Predictions of a model fitted to DFT (not first-principles results)

When GaNiPd (Pbcn) is calculated with ML-r2SCAN, the room-temperature resistivity is 13.5 micro-ohm cm.

We ran ML-r2SCAN on TaSe3 (Immm) and found that its room-temperature resistivity is 77 micro-ohm cm.

When CaTh2Ge2 (P4/mbm) is calculated with ML-PBEsol, the room-temperature resistivity is 69 micro-ohm cm.

When Ti3Ga4C6 (R-3m) is calculated with ML-r2SCAN, the room-temperature resistivity is 35.0 micro-ohm cm.

We ran ML-r2SCAN on Dy2MgMnAg2Pd2 (Cmcm) and found that its room-temperature resistivity is 30.5 micro-ohm cm.

When Y2Fe2C3 (C2/m) is calculated with ML-PBEsol, the room-temperature resistivity is 89 micro-ohm cm.

We ran ML-r2SCAN on CaZnGa2 (Pnma) and found that its room-temperature resistivity is 36.7 micro-ohm cm.

When NpB12 (Fm-3m) is calculated with ML-r2SCAN, the room-temperature resistivity is 17.4 micro-ohm cm.

We ran ML-r2SCAN on Ti5Si3O (P6_3/mcm) and found that its room-temperature resistivity is 48 micro-ohm cm.

When Hf3P2 (Pnma) is calculated with ML-r2SCAN, the room-temperature resistivity is 71 micro-ohm cm.

When VHfAs2 (P4mm) is calculated with ML-r2SCAN, the room-temperature resistivity is 29.9 micro-ohm cm.

We ran ML-r2SCAN on ScPd2Sn (Fm-3m) and found that its room-temperature resistivity is 51 micro-ohm cm.

We ran ML-PBEsol on Ba5Cu2Ga (I4/mcm) and found that its room-temperature resistivity is 166 micro-ohm cm.

When YbMgGe (Pnma) is calculated with ML-PBEsol, the room-temperature resistivity is 41.4 micro-ohm cm.

We ran ML-PBEsol on SmCr2Ge2 (I4/mmm) and found that its room-temperature resistivity is 51 micro-ohm cm.

We ran ML-PBEsol on RuRh3In4 (Im-3m) and found that its room-temperature resistivity is 5.1 micro-ohm cm.